Properties predicted by machine learning for known or invented materials.

[ML-r²SCAN+rVV10 with HSE06 band edges] Td-MoTe2/monolayer ZrSe3 junction (remark: this method failed a lab check): electron barrier = 0.40 eV
[ML-r2SCAN meta-GGA] Ge in Im-3m, dilute Ta solute: heat of solution from its element = 1.26 eV
[ML-r²SCAN with HSE06 band edges] Ge(111)/NbH2 interface (remark: this method failed a lab check): electron barrier = 0.59 eV
[ML-HSE06 hybrid DFT] BaMg5O6 in C2/m, missing oxygen atom (VO) (remark: further charges may be stable): transition level above valence band (+1/0) = 3.67 eV
[ML-HSE06 hybrid DFT] GdMgScO4 in Pnma: estimated band gap = 5.34 eV
[ML-r²SCAN+rVV10] Zn5BiO3F9 in P6322: hole mass = 5.2 m_e
[ML-r2SCAN meta-GGA] LiFeRu2 in P-31m, neutral missing ruthenium atom (VRu), ruthenium-rich environment: formation energy = 1.62 eV
[ML-r2SCAN meta-GGA] AcAl2N3 in Cmc2_1: mean lattice thermal conductivity with one isotope of each element at 300 K by the Boltzmann equation in r2SCAN = 10.7 W/(m K)
[ML-r2SCAN meta-GGA] CaVOSe2 in C2/m: plasma frequency = 1.50 eV
[ML-r2SCAN meta-GGA] Ti4WC5 in R-3m, (10-110) surface plane: adsorption energy of O by r2SCAN = 0.05 eV
[ML-r²SCAN+rVV10] In2BrCl2 in P4/mmm: plasma frequency = 3.27 eV
[ML-r2SCAN meta-GGA] Gd8Lu7IrO24 in P-1, (01-1) surface plane, from the bulk band edges: ionization energy = 4.56 eV
[ML-r2SCAN meta-GGA] fcc Cu, (100) surface plane: surface energy = 1.75 J/m²
[ML-r²SCAN+rVV10 with HSE06 band edges] NbN(100)/monolayer antimonene junction (remark: this method failed a lab check): electron barrier = 0.53 eV
[ML-r2SCAN meta-GGA] a-SiO2/a-HfO2 heterostructure with a ternary oxide interlayer of 75 cation% Ca and 25 cation% Ag (remark: a learned potential made the glass; this method failed a lab check; the HfO2 is largely crystalline): threshold shift = -1.034 V
[ML-r2SCAN meta-GGA] CaMg2NiCl8 in Cmmm: electron effective mass = 16.9 electron masses